Rough figures, taken from calculations and perturbed at random

approximate HSE06 gives a complex of substitutional La on the Hf site and substitutional C on the O site in monoclinic HfO$_2$ an association energy (($\mathrm{C_{O}}$-$\mathrm{La_{Hf}}$)$^{2-}$ from $\mathrm{C_{O}}^{-}$ + $\mathrm{La_{Hf}}^{-}$, positive means attraction) of 0.23 eV.

approximate HSE06 predicts that a complex of an O vacancy defect and substitutional Hf on the Si site in α-quartz SiO$_2$ (remark: at or just beyond a band edge in HSE06) has an ε(-/2-) − E$_v$ of 7.63 eV.

approximate HSE06 gives a complex of an Al vacancy defect and substitutional F on the O site in alpha-Al$_2$O$_3$ (space group R$\bar{3}$c, #167) (remark: F_O–v_Al(+3) can rearrange into a lower defect; the host may rearrange around F_O–v_Al(+3); v_Al(+2) can rearrange into a lower defect; the host may rearrange around v_Al(+2); v_Al can rearrange into a lower defect) an association energy (($\mathrm{F_{O}}$-$\mathrm{v_{Al}}$)$^{3+}$ from $\mathrm{F_{O}}^{+}$ + $\mathrm{v_{Al}}^{2+}$, positive means attraction) of 0.39 eV.

approximate HSE06 predicts that the Se–vacancy pair in c-Si has an association energy (($\mathrm{Se_{Si}}$-$\mathrm{v_{Si}}$)$^{-}$ from $\mathrm{Se_{Si}}^{0}$ + $\mathrm{v_{Si}}^{-}$, positive means attraction) of 2.93 eV.